Machine-learning estimates:

When Ti10O13N3 (Cmcm, orthorhombic) is calculated with ML-HSE, the predicted band gap is 0.46 eV. We ran ML-HSE on TeAsRh12Au10 (P4/mmm, tetragonal) and found that its predicted band gap is 0.00 eV. When SrMgCdO3 (P-1, triclinic) is calculated with ML-HSE, the predicted band gap is 3.26 eV. When Li4CdMo3O12 (Im-3m, cubic) is calculated with ML-HSE, the predicted band gap is 4.20 eV. When SbP4S12 (P-1, triclinic) is calculated with ML-HSE, the predicted band gap is 1.46 eV. We ran ML-HSE on Lu(OH)2Br·2H2O (C2/c) and found that its predicted band gap is 5.99 eV. We ran ML-HSE on TiBa2O6 (Cmmm, orthorhombic) and found that its predicted band gap is 3.77 eV. When PtSi2O6 (P-1, triclinic) is calculated with ML-HSE, the predicted band gap is 3.64 eV. We ran ML-DD-RSH-CAM with spin-orbit coupling on Sc4AsP3 (R3, rhombohedral) and found that its predicted band gap is 0.40 eV. When CsMg3Zr2CuSe2S5 (P1, triclinic) is calculated with ML-G0W0 with spin-orbit coupling, the predicted band gap is 1.31 eV. We ran ML-DD-r²SCANH with spin-orbit coupling on Sr7Ti8SnO24 (I-4m2) and found that its predicted band gap is 2.84 eV. We ran ML-HSE on Mg2CrO5 (C2/m, monoclinic) and found that its predicted band gap is 3.00 eV. We ran ML-HSE on Ba5PoTe4 (I4/m, tetragonal) and found that its predicted band gap is 2.29 eV. We ran ML-HSE on BaLi3I5 (I4_1/acd, tetragonal) and found that its predicted band gap is 4.59 eV. When Mg8SrB6N12 (P4_12_12, tetragonal) is calculated with ML-HSE, the predicted band gap is 3.84 eV. We ran ML-HSE on Ba4Y2O7 (P21/c) and found that its predicted band gap is 4.42 eV. We ran ML-HSE on C6H6BiCl4N3 (P-1) and found that its predicted band gap is 3.94 eV. We ran ML-HSE on N5Br2F5 (P-1) and found that its predicted band gap is 3.68 eV. When Y6Cd3Ge6Se17 (P4mm, tetragonal) is calculated with ML-HSE, the predicted band gap is 0.42 eV. When BeSiTe2Se (P2_1, monoclinic) is calculated with ML-HSE, the predicted band gap is 1.96 eV. When Li4MgIn2ZrSe2S6 (C2/m, monoclinic) is calculated with ML-HSE, the predicted band gap is 1.96 eV. When Zn4SSe3 (I-42m, tetragonal) is calculated with ML-HSE, the predicted band gap is 2.61 eV. We ran ML-HSE on CaSn2O2(AsO4)2 (C2/c, monoclinic) and found that its predicted band gap is 4.15 eV. We ran ML-G0W0 with spin-orbit coupling on BiAlTe (Pnma) and found that its predicted band gap is 1.32 eV.